Estimates, from a fitted model

Columns: ML-estimated average atomic volume [Å³]; ML-estimated heat of formation [eV/atom]; ML-estimated elastic modulus E [GPa]; ML-estimated melting point [kelvin]; ML-estimated Debye characteristic temperature [K]
Ge5Sr3: 25.8 -0.56 69 1300 266
Tb2S6Si4O: 20.7 -1.41 78 1300 334
Fe3H24C6Te4N6: 11.60 -0.15 22 550 247
P21/c BiTiI5O16: 15.19 -0.78 54 800 248
Cd2Ga7Ge3As3Se11: 24.7 -0.56 58 1100 238
Co4GeBi3Sb3O18: 12.55 -1.51 130 1400 377
Ce2Mo3H2Se2O17: 13.50 -2.06 69 1100 312
GaSbF6: 14.17 -2.56 44 730 271
Nd0.8La0.2InO3: 13.84 -2.84 170 2100 419
Ba10YbSn12: 36.9 -0.76 45 1300 172
Ba3Nb2BeO9: 13.66 -3.20 190 2000 429
C2/c Rb7LiAs2C2O6: 23.5 -1.46 24 850 189
Fe0.9Co0.1: 11.85 -0.02 200 1700 440
P212121 Cr2Te4Ti7: 18.95 -0.60 110 1600 291
Ge3Sb: 23.4 0.02 75 660 250
La3Mn0.99Sn0.01GaSe7: 25.5 -1.73 68 1500 226